Approximate values from a learned model for known or invented materials

Within ML-DD-RSH-CAM, a Ca(Li) center in lithium carbodiimide (Li2CN2) (I4/mmm, no. 139) (remark: further charges may be stable) is found to have a (+1/0) defect level above the top of the valence band of 5.50 eV.
Within ML-DFT (r2SCAN), SrSi3B2P2O14 (P4, no. 75) is found to have a static dielectric constant ε0 of 6.04.
Y8CTe4S3 (Cmmm, no. 65) was studied in ML-hybrid DFT (HSE06), where its estimated energy gap equals 0.00 eV.
Within ML-DFT (r2SCAN), amorphous Zn₁₉.₇Ga₁₁.₇Ge₁₀.₅O₅₈.₂ (remark: a learned potential made the glass) is found to have a zero-frequency dielectric constant of 11.1.